Learned estimates of DFT results for possibly hypothetical materials (not calculations)

Compound; Functional; Unrelaxed work of separation [J/m²]
TaS2/monolayer h-BN junction; ML-r²SCAN+rVV10; 0.3
Al(100)/monolayer GaS junction; ML-r²SCAN+rVV10; 0.3
Fe(110)/monolayer GeS junction; ML-r²SCAN+rVV10; 3.3
Pd(111)/monolayer WSi2N4 junction; ML-r²SCAN+rVV10; 0.6
Ru(10-11)/monolayer HfSe2 junction; ML-r²SCAN+rVV10; 1.5
V(110)/monolayer GaS junction; ML-r²SCAN+rVV10; 4.5
IrO2(110)/monolayer BiOCl junction; ML-r²SCAN+rVV10; 0.8
TiC(100)/monolayer SnS junction; ML-r²SCAN+rVV10; 0.7
monolayer ZrNCl on TiS2; ML-r²SCAN+rVV10; 0.2
TaN(100)/monolayer ZrS2 junction; ML-r²SCAN+rVV10; 2.1
As(01-12)/monolayer WSi2N4 junction; ML-r²SCAN+rVV10; 0.3
Re(10-10)/monolayer PdSe2 junction; ML-r²SCAN+rVV10; 5.2
monolayer BiOCl on CoSi2(111); ML-r²SCAN+rVV10; 0.3
ZrSiS/monolayer MoS2 junction; ML-r²SCAN+rVV10; 0.3
monolayer HfSe2 on VS2; ML-r²SCAN+rVV10; 0.3
monolayer WSi2N4 on TiC(100); ML-r²SCAN+rVV10; 0.4
NbN(100)/monolayer MoS2 junction; ML-r²SCAN+rVV10; 1.2
monolayer MoS2 on Cd(0001); ML-r²SCAN+rVV10; 0.5
Fe(110)/monolayer InSe junction; ML-r²SCAN+rVV10; 2.3
monolayer arsenene on Hf(0001); ML-r²SCAN+rVV10; 3.5
ZrN(100)/monolayer TiS3 junction; ML-r²SCAN+rVV10; 2.8
VTe2/monolayer HfSe2 junction; ML-r²SCAN+rVV10; 0.3
ZrSiTe/monolayer InSe junction; ML-r²SCAN+rVV10; 0.3
In(001)/monolayer ZrNCl junction; ML-r²SCAN+rVV10; 0.3
VTe2/monolayer phosphorene junction; ML-r²SCAN+rVV10; 0.3
Sn(100)/monolayer ZrNCl junction; ML-r²SCAN+rVV10; 0.3
Cu(100)/monolayer ZrS3 junction; ML-r²SCAN+rVV10; 2.1
monolayer SnO on TaN(110); ML-r²SCAN+rVV10; 1.9
VN(100)/monolayer WSSe (Se side down) junction; ML-r²SCAN+rVV10; 0.5
Bi(01-12)/monolayer Bi2Te3 junction; ML-r²SCAN+rVV10; 0.3
monolayer SnO on Fe(110); ML-r²SCAN+rVV10; 1.7
Co(0001)/monolayer MoSi2N4 junction; ML-r²SCAN+rVV10; 0.5